Machine-learning estimates, not calculations

1. Pm-3m HoHg(110) on Fm-3m YB12(110): ML-estimated r²SCAN+rVV10 work of separation W_sep 3.21 J/m2
2. P4132 Ta3Al2C(110)/Fd-3m MgCu2(110) junction: ML-estimated r²SCAN+rVV10 work of separation W_sep 3.45 J/m2
3. R-3c Ni3C(01-12) on Pnma Cr3C(001): ML-estimated r²SCAN+rVV10 work of separation W_sep 5.04 J/m2
4. Im-3m Fe(110)/R-3m RbErO2(10-14) junction: ML-estimated r²SCAN+rVV10 (remark: this method failed a lab check: work of separation) work of separation W_sep 1.07 J/m2
5. Pnma Ni2Ge(001)/R-3m MgAl2Se4(0001) junction: ML-estimated r²SCAN+rVV10 (remark: this method failed a lab check: work of separation) work of separation W_sep 0.78 J/m2
6. Rh(001)/ζ-Fe2N-type Mo2C(110): ML-estimated r²SCAN+rVV10 (remark: this method has passed no lab check, and failed one on pairs that react) work of separation W_sep 4.98 J/m2
7. Cmcm ZrSi(111) on Pm-3m TiRu(110): ML-estimated r²SCAN+rVV10 work of separation W_sep 3.67 J/m2
8. Pm-3m Ni3Si(111) on I4/mcm Ta5Si3(110): ML-estimated r²SCAN+rVV10 work of separation W_sep 4.51 J/m2
9. Pm-3n V3Sb(100)/Fm-3m LaTe(100) junction: ML-estimated r²SCAN+rVV10 work of separation W_sep 1.56 J/m2
10. Ir(111)/ζ-Fe2N-type W2C(101): ML-estimated r²SCAN+rVV10 (remark: this method has passed no lab check, and failed one on pairs that react) work of separation W_sep 4.71 J/m2
11. Pm-3m LaCd(111)/R-3m Cs2O(0001) junction: ML-estimated r²SCAN+rVV10 (remark: this method failed a lab check: work of separation) work of separation W_sep 0.62 J/m2
12. Pnma Cr3C(011)/Fm-3m Th(111) junction: ML-estimated r²SCAN+rVV10 work of separation W_sep 3.79 J/m2
13. Fm-3m Cu(110)/Fm-3m RbCl(100) junction: ML-estimated r²SCAN+rVV10 (remark: this method failed a lab check: work of separation) work of separation W_sep 0.38 J/m2
14. Fm-3m Pb(100)/Cmcm CaAg(111) junction: ML-estimated r²SCAN+rVV10 work of separation W_sep 1.18 J/m2
15. R-3c Ni3C(10-14) on Fm-3m Ar(110): ML-estimated r²SCAN+rVV10 (remark: this method failed a lab check: work of separation) work of separation W_sep 0.21 J/m2
16. P63/mmc La(0001)/Im-3m W(110) junction: ML-estimated r²SCAN+rVV10 work of separation W_sep 3.22 J/m2
17. P6322 Ni3N(11-21)/P6/mmm ScB2(10-11) junction: ML-estimated r²SCAN+rVV10 work of separation W_sep 3.74 J/m2
18. Fm-3m Th(111)/Pbcn W2C(101) junction: ML-estimated r²SCAN+rVV10 work of separation W_sep 4.1 J/m2
19. P6/mmm LaCu2(0001)/P63/mmc TlInS2(10-10) junction: ML-estimated r²SCAN+rVV10 (remark: this method failed a lab check: work of separation) work of separation W_sep 1.89 J/m2
20. Im-3m Li(111)/P-3m1 MgAl2C2(0001) junction: ML-estimated r²SCAN+rVV10 (remark: this method failed a lab check: work of separation) work of separation W_sep 1.01 J/m2
21. Cmcm YGe(001)/P63/mmc Os(10-10) junction: ML-estimated r²SCAN+rVV10 work of separation W_sep 3.47 J/m2
22. Fm-3m PaAs(100)/P-6m2 WC(11-20) junction: ML-estimated r²SCAN+rVV10 work of separation W_sep 3.28 J/m2
23. Fddd TiGe2(001)/Pm-3n Nb3Au(111) junction: ML-estimated r²SCAN+rVV10 work of separation W_sep 3.5 J/m2
24. Fd-3m HfMo2(111)/I4/mmm Pt2Si(101) junction: ML-estimated r²SCAN+rVV10 work of separation W_sep 4.16 J/m2